Machine-learning estimates, not calculations

1. HgPo(110)/Rh2S3(100) stack: ML-estimated r²SCAN+rVV10 (remark: this method failed a lab check: work of separation) ideal work of separation (W_sep) 1.1 J m⁻²
2. TiGe2(010)/SiTe2(0001) stack: ML-estimated r²SCAN+rVV10 ideal work of separation (W_sep) 1 J m⁻²
3. NbAu2(10-10)/CuInSe2(101) stack: ML-estimated r²SCAN+rVV10 (remark: this method failed a lab check: work of separation) ideal work of separation (W_sep) 2.3 J m⁻²
4. Li(110)/Ta2O5(100) interface: ML-estimated r²SCAN+rVV10 (remark: this method failed a lab check: a work of adhesion's change between two substrates) separation work 1.6 J m⁻²
5. FeP2(010)/Si2N2O(100) stack: ML-estimated r²SCAN+rVV10 ideal work of separation (W_sep) 2.4 J m⁻²
6. Ru(10-10)/TaB2(0001) stack: ML-estimated r²SCAN+rVV10 ideal work of separation (W_sep) 6.2 J m⁻²
7. Mg(10-10)/Hf5Ge3(0001) stack: ML-estimated r²SCAN+rVV10 ideal work of separation (W_sep) 2.1 J m⁻²
8. Pm-3m BaMoO3(100) on P4/nmm NdOCl(001): ML-estimated r²SCAN+rVV10 (remark: this method failed a lab check: work of separation) ideal work of separation (W_sep) 0.9 J m⁻²
9. WB2(0001)/HfH2(101) stack: ML-estimated r²SCAN+rVV10 ideal work of separation (W_sep) 3.9 J m⁻²
10. CuBr(110)/Ca3BiN(110) stack: ML-estimated r²SCAN+rVV10 ideal work of separation (W_sep) 0.6 J m⁻²
11. Ta2Si(101)/NbGe2(10-10) stack: ML-estimated r²SCAN+rVV10 ideal work of separation (W_sep) 3.7 J m⁻²
12. Cmcm NiB(111) on Im-3m Li(110): ML-estimated r²SCAN+rVV10 ideal work of separation (W_sep) 2.3 J m⁻²
13. Ti(0001)/MoB2(01−12) interface: ML-estimated r²SCAN+rVV10 (remark: this method has passed no lab check, and failed one on pairs that react) separation work 5.9 J m⁻²
14. TiSi2(001) [Fddd]/tetragonal YSi2(001) stack: ML-estimated r²SCAN+rVV10 ideal work of separation (W_sep) 2.3 J m⁻²
15. V3B4(001)/InGaO3(10-12) stack: ML-estimated r²SCAN+rVV10 (remark: this method failed a lab check: work of separation) ideal work of separation (W_sep) 3.3 J m⁻²
16. CoSi(100)/ScB12(110) stack: ML-estimated r²SCAN+rVV10 ideal work of separation (W_sep) 3.5 J m⁻²